Values estimated by a neural network for materials that may not exist (not calculations).

* a-Sn₀.₃₈Ga₀.₃₅In₀.₂₃Si₀.₀₄O₁.₇₁: ML-r2SCAN+rVV10 (remark: a learned potential made the glass) Young's modulus 120 GPa
* a-Ga₀.₂₃Ge₀.₂₃Se₀.₅₄: ML-r2SCAN+rVV10 (remark: a learned potential made the glass) Young's modulus 34.7 GPa
* a-Al₀.₄₆Zr₀.₃₅Ba₀.₁₉O₁.₅₈: ML-r2SCAN+rVV10 (remark: a learned potential made the glass) Young's modulus 98 GPa
* a-SiWOxNy (Si:W = 93:7, O:N = 29:71): ML-r2SCAN+rVV10 (remark: a learned potential made the glass) Young's modulus 202 GPa
* a-Ta₀.₈₈Ga₀.₁₂O₂.₃₈: ML-r2SCAN+rVV10 (remark: a learned potential made the glass) Young's modulus 90 GPa
* a-YSiBaOxNy (Y:Si:Ba = 41:38:21, O:N = 86:14): ML-r2SCAN+rVV10 (remark: a learned potential made the glass) Young's modulus 81 GPa
* amorphous Hf50Y20Zr15Si15 oxide: ML-r2SCAN+rVV10 (remark: a learned potential made the glass) Young's modulus 128 GPa
* a-Si₀.₁₉As₀.₂Se₀.₆₁: ML-r2SCAN+rVV10 (remark: a learned potential made the glass) Young's modulus 13.0 GPa
* amorphous In18P11S71: ML-r2SCAN+rVV10 (remark: a learned potential made the glass) Young's modulus 21.9 GPa
* amorphous C53Si25N22 at 1.914 g/cm³: ML-r2SCAN+rVV10 (remark: a learned potential made the glass) Young's modulus 127 GPa
* a-Al₀.₀₈Sb₀.₆₅Se₀.₂₇: ML-r2SCAN+rVV10 (remark: a learned potential made the glass) Young's modulus 30.5 GPa
* amorphous Al68La17Si8Y7 oxide: ML-r2SCAN+rVV10 (remark: a learned potential made the glass) Young's modulus 115 GPa
* a-Ti₀.₄₉Si₀.₂₈Ta₀.₂₃O₂.₁₁₅: ML-r2SCAN+rVV10 (remark: a learned potential made the glass) Young's modulus 87 GPa
* a-In₀.₈₂Sn₀.₁₂Al₀.₀₆O₁.₅₆: ML-r2SCAN+rVV10 (remark: a learned potential made the glass) Young's modulus 112 GPa
* amorphous Ta oxynitride with 28% N: ML-r2SCAN+rVV10 (remark: a learned potential made the glass) Young's modulus 123 GPa
* a-Sc₀.₅₂Hf₀.₄₈O₁.₇₄: ML-r2SCAN+rVV10 (remark: a learned potential made the glass) Young's modulus 144 GPa
* a-B₀.₄₂Lu₀.₃₅Si₀.₂₃O₁.₆₁₅: ML-r2SCAN+rVV10 (remark: a learned potential made the glass) Young's modulus 75 GPa
* a-Y₀.₁₄C₀.₃₉H₀.₄₇ (mass density 1.573 g cm⁻³): ML-r2SCAN+rVV10 (remark: a learned potential made the glass) Young's modulus 57 GPa
* Fe₀.₇₂Ta₀.₁₄P₀.₁₄ amorphous alloy: ML-DFT (r2SCAN) (remark: a learned potential made the glass; the modulus is about 15% above a fully relaxed glass's) Young's modulus 152 GPa
* amorphous Si55Al26Hf19 oxynitride with 50% N: ML-r2SCAN+rVV10 (remark: a learned potential made the glass) Young's modulus 165 GPa
* a-SiBaOxNy (Si:Ba = 62:38, O:N = 79:21): ML-r2SCAN+rVV10 (remark: a learned potential made the glass) Young's modulus 66 GPa
* a-In₀.₇₆La₀.₂₄O₁.₅: ML-r2SCAN+rVV10 (remark: a learned potential made the glass) Young's modulus 96 GPa
* amorphous Ga75Mg12Al7Sr6 oxide: ML-r2SCAN+rVV10 (remark: a learned potential made the glass) Young's modulus 110 GPa
* a-AlZrBaOxNy (Al:Zr:Ba = 68:19:13, O:N = 62:38): ML-r2SCAN+rVV10 (remark: a learned potential made the glass) Young's modulus 130 GPa
* amorphous Ge35Ga14Te42Se9: ML-r2SCAN+rVV10 (remark: a learned potential made the glass) Young's modulus 30.8 GPa
* a-Fe₀.₃₅Co₀.₂₃B₀.₂₅P₀.₁₇: ML-DFT (r2SCAN) (remark: a learned potential made the glass; the modulus is about 15% above a fully relaxed glass's) Young's modulus 187 GPa
* Ti₀.₈₉In₀.₁₁ amorphous alloy: ML-r2SCAN+rVV10 (remark: a learned potential made the glass) Young's modulus 89 GPa
* amorphous Si67Na14Al14Ti5 oxide: ML-r2SCAN+rVV10 (remark: a learned potential made the glass) Young's modulus 63 GPa
* a-B₀.₆₈Na₀.₂₃Ca₀.₀₉O₁.₂₂₅: ML-r2SCAN+rVV10 (remark: a learned potential made the glass) Young's modulus 43.7 GPa
* a-Al₀.₇₂Si₀.₂Zr₀.₀₈O₁.₆₄: ML-r2SCAN+rVV10 (remark: a learned potential made the glass) Young's modulus 133 GPa
* amorphous Si45Hf40P15 oxide: ML-r2SCAN+rVV10 (remark: a learned potential made the glass) Young's modulus 77 GPa
* a-BTeOxNy (B:Te = 51:49, O:N = 55:45): ML-r2SCAN+rVV10 (remark: a learned potential made the glass) Young's modulus 51.1 GPa